Estimated by a model fitted to DFT

{"formula": "Cu (100)/Ta4N5 (001) stack", "xc": "surrogate r2SCAN+rVV10", "ideal work of separation (W_sep) [J/m2]": 2.06}
{"formula": "AgGaTe2 (110)/MgF2 (100) stack", "xc": "surrogate r2SCAN+rVV10", "ideal work of separation (W_sep) [J/m2]": 0.33}
{"formula": "TaB (010)/BAs (100) stack", "xc": "surrogate r2SCAN+rVV10", "remark": "this method failed a lab check: work of separation", "ideal work of separation (W_sep) [J/m2]": 4.37}
{"formula": "ZnAl2Te4 (100)/CdGeAs2 (100) stack", "xc": "surrogate r2SCAN+rVV10", "ideal work of separation (W_sep) [J/m2]": 1.34}
{"formula": "MgIn2S4 (100)/cubic C (100) stack", "xc": "surrogate r2SCAN+rVV10", "ideal work of separation (W_sep) [J/m2]": 3.11}
{"formula": "Pm-3m BaNbO3(100) on Fm-3m ThP(100)", "xc": "surrogate r2SCAN+rVV10", "ideal work of separation (W_sep) [J/m2]": 2.36}
{"formula": "P-3m1 Ta2C(0001) on 4H SiC(0001)B", "xc": "surrogate r2SCAN+rVV10", "remark": "this method failed a lab check: work of separation", "ideal work of separation (W_sep) [J/m2]": 5.65}
{"formula": "WC (10-11)/LaCuO3 (01-12) stack", "xc": "surrogate r2SCAN+rVV10", "ideal work of separation (W_sep) [J/m2]": 5.68}
{"formula": "Hf5Te4 (110)/MnGa (001) stack", "xc": "surrogate r2SCAN+rVV10", "ideal work of separation (W_sep) [J/m2]": 1.88}
{"formula": "Al (001)–LaB6 (111) (calcium hexaboride structure) interface", "xc": "surrogate r2SCAN+rVV10", "remark": "this method has passed no lab check, and failed one on pairs that react", "separation work [J/m2]": 1.43}
{"formula": "YH2 (110)/Ti5Al2C3 (0001) stack", "xc": "surrogate r2SCAN+rVV10", "ideal work of separation (W_sep) [J/m2]": 1.9}
{"formula": "TiC (100)/Nb6C5 (021) stack", "xc": "surrogate r2SCAN+rVV10", "ideal work of separation (W_sep) [J/m2]": 2.21}
{"formula": "ZnSnP2 (110)/BaSnO3 (110) stack", "xc": "surrogate r2SCAN+rVV10", "ideal work of separation (W_sep) [J/m2]": 1.48}
{"formula": "Y2Ge2O7 (100)/rhombohedral CuAlO2 (01-12) stack", "xc": "surrogate r2SCAN+rVV10", "ideal work of separation (W_sep) [J/m2]": 0.97}
{"formula": "MnO2 (100)/BeSe (110) stack", "xc": "surrogate r2SCAN+rVV10", "ideal work of separation (W_sep) [J/m2]": 0.96}
{"formula": "BiTi8O7 (010)/Gd2BiO2 (001) stack", "xc": "surrogate r2SCAN+rVV10", "ideal work of separation (W_sep) [J/m2]": 2.91}